Al₂Se₂SrTe₂ (Cccm) by ML-r2SCAN+rVV10 → predicted smallest direct gap including spin–orbit coupling (SOC) 2.65 eV
La₂O₅Sr₂ (P2₁/c) by ML-HSE06 → predicted smallest direct gap including spin–orbit coupling (SOC) 4.81 eV
Fr2S3 (P21) by ML-r2SCAN+rVV10 → predicted smallest direct gap including spin–orbit coupling (SOC) 1.62 eV
RbKCl2 (R-3m) by ML-r2SCAN+rVV10 → predicted smallest direct gap including spin–orbit coupling (SOC) 5.58 eV
KO₆UV (Imma) by ML-r2SCAN → predicted smallest direct gap including spin–orbit coupling (SOC) 1.69 eV
Cs₂EuSnTe₄ (I-42m) by ML-r2SCAN+rVV10 → predicted smallest direct gap including spin–orbit coupling (SOC) 0.19 eV
Bi₃FILiO₄ (P2₁) by ML-HSE06 → predicted smallest direct gap including spin–orbit coupling (SOC) 2.79 eV
FO₄PZn₂ (C2/c) by ML-HSE06 → predicted smallest direct gap including spin–orbit coupling (SOC) 5.73 eV
RbBr(IO3)4 (C2) by ML-r2SCAN → predicted smallest direct gap including spin–orbit coupling (SOC) 3.09 eV
O₆PtTa₂ (C2/m) by ML-r2SCAN → predicted smallest direct gap including spin–orbit coupling (SOC) 1.19 eV
Cl₇LiMg₂Rb₂ (C2/m) by ML-r2SCAN+rVV10 → predicted smallest direct gap including spin–orbit coupling (SOC) 5.74 eV
U2MnAg2Sb2O14 (P1) by ML-r2SCAN → predicted smallest direct gap including spin–orbit coupling (SOC) 1.11 eV
AuO₄PPb (P2/c) by ML-HSE06 → predicted smallest direct gap including spin–orbit coupling (SOC) 2.50 eV
AgHfRbSe₃ (P2₁/m) by ML-HSE06 → predicted smallest direct gap including spin–orbit coupling (SOC) 1.38 eV
Br₄CsTl₃ (I4/mcm) by ML-HSE06 → predicted smallest direct gap including spin–orbit coupling (SOC) 3.02 eV
S₅Sb₂Sr₂ (Ima2) by ML-r2SCAN+rVV10 → predicted smallest direct gap including spin–orbit coupling (SOC) 0.66 eV
Ac₃K₆S₁₆Y₃Zr₂ (Fdd2) by ML-HSE06 → predicted smallest direct gap including spin–orbit coupling (SOC) 2.82 eV
GeLa₃LiS₇ (P6₃) by ML-r2SCAN → predicted smallest direct gap including spin–orbit coupling (SOC) 2.56 eV
Sr2RhTaO6 (Fm-3m) by ML-HSE06 → predicted smallest direct gap including spin–orbit coupling (SOC) 3.26 eV
Ag3AsO4 (C2/c) by ML-GW (G₀W₀@r2SCAN) → predicted smallest direct gap including spin–orbit coupling (SOC) 1.71 eV
NaTlRb2I4 (P2/m) by ML-r2SCAN+rVV10 → predicted smallest direct gap including spin–orbit coupling (SOC) 3.41 eV
Al₂As₄CdSi (I-42m) by ML-HSE06 → predicted smallest direct gap including spin–orbit coupling (SOC) 1.96 eV
CsFI₂ (P4/mmm) by ML-r2SCAN+rVV10 → predicted smallest direct gap including spin–orbit coupling (SOC) 1.29 eV
CaF₁₀Hg₄ (I4/m) by ML-r2SCAN → predicted smallest direct gap including spin–orbit coupling (SOC) 2.01 eV
Cd₂H₂O₆S (C2/c) by ML-HSE06 → predicted smallest direct gap including spin–orbit coupling (SOC) 4.51 eV
Ca₂F₈O₈Sn₉ (I-43m) by ML-r2SCAN+rVV10 → predicted smallest direct gap including spin–orbit coupling (SOC) 2.92 eV
AsCa₂O₄ (P2₁/c) by ML-r2SCAN+rVV10 → predicted smallest direct gap including spin–orbit coupling (SOC) 3.59 eV
Ca₂O₆RuTl (P2₁/m) by ML-HSE06 → predicted smallest direct gap including spin–orbit coupling (SOC) 1.86 eV
K₃O₄Ta (I4/mmm) by ML-HSE06 → predicted smallest direct gap including spin–orbit coupling (SOC) 5.01 eV
GaMgO₆ScTi (P2) by ML-HSE06 → predicted smallest direct gap including spin–orbit coupling (SOC) 5.18 eV
Ba2Bi2S5 (P-3m1) by ML-r2SCAN+rVV10 → predicted smallest direct gap including spin–orbit coupling (SOC) 0.69 eV
F₈Mg₃O₆SrW₂ (P1) by ML-r2SCAN → predicted smallest direct gap including spin–orbit coupling (SOC) 3.99 eV